Machine-learning estimates, not calculations

Crystal & Method & Remark & Result \\
\hline
P4/mcc NbTe$_4$(100)/P$\bar{4}$2$_1$m BaS$_3$(100) interface & ML-estimated r2SCAN+rVV10 & this method failed a lab check: work of separation & ideal work of separation (W$_{sep}$) 0.35 J m-2 \\
Cmcm YSi(001)/P6$_3$/mmc Hf(10$\bar{1}$0) interface & ML-estimated r2SCAN+rVV10 & - & ideal work of separation (W$_{sep}$) 3.03 J m-2 \\
Pm$\bar{3}$n W(111)/P6$_3$/mmc LaSeF(0001) interface & ML-estimated r2SCAN+rVV10 & this method failed a lab check: work of separation & ideal work of separation (W$_{sep}$) 1.34 J m-2 \\
P21/c SrNb2O6(010) on P-4m2 InGaSb2(100) [zincblende (110)] & ML-estimated r2SCAN+rVV10 & - & ideal work of separation (W$_{sep}$) 0.45 J m-2 \\
P6$_3$mc AlN(11$\bar{2}$0)/P2/c InNbO$_4$(010) interface & ML-estimated r2SCAN+rVV10 & - & ideal work of separation (W$_{sep}$) 2.82 J m-2 \\
Fddd TiGe$_2$(010)/Fm$\bar{3}$m Li$_2$Se(111) interface & ML-estimated r2SCAN+rVV10 & this method failed a lab check: work of separation & ideal work of separation (W$_{sep}$) 0.41 J m-2 \\
Cmcm Pd3S(001) on I4/mcm KInTe2(110) & ML-estimated r2SCAN+rVV10 & this method failed a lab check: work of separation & ideal work of separation (W$_{sep}$) 1.46 J m-2 \\
Fm$\bar{3}$m LiF(100)/Pm$\bar{3}$m CsPbBr$_3$(110) interface & ML-estimated r2SCAN+rVV10 & - & ideal work of separation (W$_{sep}$) 0.19 J m-2 \\
Pt3Sn(111) on CdF2(111) (fluorite structure) & ML-estimated r2SCAN+rVV10 & this method failed a lab check: a work of adhesion's change between two substrates & separation work 0.72 J m-2 \\
Im$\bar{3}$m Nb(110)/P6$_3$/mmc BaAgSb(0001) interface & ML-estimated r2SCAN+rVV10 & this method failed a lab check: work of separation & ideal work of separation (W$_{sep}$) 0.62 J m-2 \\
P$\bar{4}$2$_1$c Pd$_4$S(001)/P$\bar{3}$m1 Ag$_2$F(10$\bar{1}$0) interface & ML-estimated r2SCAN+rVV10 & - & ideal work of separation (W$_{sep}$) 1.95 J m-2 \\
Cmcm YGe$_3$(010)/I$\bar{4}$ ZnGa$_2$Se$_4$(100) interface & ML-estimated r2SCAN+rVV10 & this method failed a lab check: work of separation & ideal work of separation (W$_{sep}$) 1.64 J m-2 \\
Pm-3m VIr3(110) on R-3m La2GeI2(0001) & ML-estimated r2SCAN+rVV10 & this method failed a lab check: work of separation & ideal work of separation (W$_{sep}$) 0.9 J m-2 \\
NiAl(110) on B-ended ReB2(0001) (rhenium diboride structure) & ML-estimated r2SCAN+rVV10 & this method has passed no lab check, and failed one on pairs that react & separation work 2.72 J m-2 \\
P$\bar{4}$m2 Si$_3$Ge(112) [diamond structure (110)]/Pnma GdScO$_3$(001) interface & ML-estimated r2SCAN+rVV10 & - & ideal work of separation (W$_{sep}$) 2.03 J m-2 \\
P63/mmc C(0001) on P63/mmc Ru(10-11) & ML-estimated r2SCAN+rVV10 & - & ideal work of separation (W$_{sep}$) 0.55 J m-2 \\
P6$_3$/mmc Zn(0001)/F$\bar{4}$3m BeTe(111)B interface & ML-estimated r2SCAN+rVV10 & this method failed a lab check: work of separation & ideal work of separation (W$_{sep}$) 0.6 J m-2 \\
P4/mmm NbRu(101)/I4/mmm Ba$_2$ZrO$_4$(110) interface & ML-estimated r2SCAN+rVV10 & this method failed a lab check: work of separation & ideal work of separation (W$_{sep}$) 1.79 J m-2 \\
P6$_3$/mmc Zr(10$\bar{1}$0)/P6$_3$/mmc Os(0001) interface & ML-estimated r2SCAN+rVV10 & - & ideal work of separation (W$_{sep}$) 5.05 J m-2 \\
Pm$\bar{3}$m PrCd(110)/Fm$\bar{3}$m CaSe(100) interface & ML-estimated r2SCAN+rVV10 & this method failed a lab check: work of separation & ideal work of separation (W$_{sep}$) 0.69 J m-2 \\
Fd$\bar{3}$m YPt$_2$(100)/Cmcm ZrGe$_2$(010) interface & ML-estimated r2SCAN+rVV10 & - & ideal work of separation (W$_{sep}$) 3.34 J m-2 \\
P6/mmm TaB$_2$(10$\bar{1}$2)/I4/mcm Cr$_5$B$_3$(112) interface & ML-estimated r2SCAN+rVV10 & - & ideal work of separation (W$_{sep}$) 4.92 J m-2 \\
Pm$\bar{3}$m YPt$_3$(100)/Ibam SiSe$_2$(110) interface & ML-estimated r2SCAN+rVV10 & this method failed a lab check: work of separation & ideal work of separation (W$_{sep}$) 0.99 J m-2 \\
Im$\bar{3}$m Na(110)/Pnma NdBO$_3$(101) interface & ML-estimated r2SCAN+rVV10 & this method failed a lab check: work of separation & ideal work of separation (W$_{sep}$) 0.64 J m-2 \\